Estimates, from a fitted model

For each compound: ML-estimated forbidden gap [electron volts]; ML-estimated formation energy [eV/atom]; ML-estimated room-temperature thermal conductivity [W/(m K)]
Cs8Ca2IrO8 is 1.20 -1.7 0.83
Bi0.83Sb1.17Te1.7Se1.3 is 0.23 -0.20 0.79
Lu0.42Pr0.58NbO4 is 4.53 -3.4 2.30
CrCu(FI3)2 is 0.90 -0.74 0.82
Li17AsBr4N6 is 2.83 -0.9 2.55
CuIn0.43Ga0.57Se2 (I-42d, no. 122) is 1.30 -0.55 3.77
K2TeGeBr1.2Cl4.8 (Pm-3m, no. 221) is 2.32 -1.3 0.490
Sr2SmLu6Ta3O20 is 4.68 -3.6 1.35
Fe2Se3 (diiron triselenide) is 0.76 -0.35 3.04
Li1.11Cu0.89ZnSnS4 is 1.91 -0.8 2.78
CsPbI0.89Cl2.11 is 2.41 -1.5 0.306
Cu0.735Ga0.71Si0.285Se1.9S0.1 is 1.94 -0.60 1.57
In4Te6PdSe2 is 0.86 -0.40 0.83
BaTi0.9Tb0.1S3 is 0.52 -1.9 0.382
Mg0.9Sn0.1Te is 2.49 -1.0 1.66
Zr2ON2 (P63/mmc, no. 194) is 3.04 -2.4 9.0
Ag0.05Cu4.95Si2S7 is 1.99 -0.54 1.80
Ba2CuTe0.52W0.48O6 is 2.49 -2.3 1.86
Sr0.04Ca2.96Sb2 is 1.33 -1.1 1.41
Cu2Sn0.4Si0.6S3 is 1.66 -0.51 1.43
Cs2SnCl4.43Br1.57 is 3.95 -1.7 0.64
Ba0.9Sr0.1Li2SnS4 is 3.07 -1.4 1.73
Sc2Se3 (scandium sesquiselenide) (Fddd, no. 70) is 1.53 -1.9 2.74
Al2AgAsS10 is 2.36 -0.50 1.19